Estimates, from a fitted model

For each compound: ML-estimated volume per atom [Å³ per atom]; ML-estimated heat of formation [eV/at.]
Sr₃Bi₄S₉ (Pna2₁) 25.9 -1.11
C₃H₂P₂BF₄ 13.05 -1.05
Fe₂Te₂H₆SeO₁₃ (Pna2₁) 11.16 -1.18
NaSr₂Zn₃O₆ 13.75 -2.25
Na₉Se₈ (Fm3̄m) 25.6 -0.97
Ba₃Li₃ZnB₃S₁₀ 21.2 -1.44
HfSe₈Cl₆ 28.1 -0.75
ordered K₀.₅Li₂.₅N 14.26 -0.36
NaOs₂H₇Ru (P6₃/mmc) 8.57 -0.04
KCdInTe₃ 35.0 -0.68
Sc₂IrB₁₀ (Pbam) 8.81 -0.57
Ge₃Mn₃V₂O₁₂ (Ia3̄d) 10.89 -2.19
CaFe₂Si₂H₄O₁₀ 9.62 -2.14
Mn3Cu0.6Zn0.4N0.95 12.00 -0.23
LiNaSiF6 11.41 -3.41
Rb₃ScGe₂O₇ (P6₃/mcm) 16.48 -2.43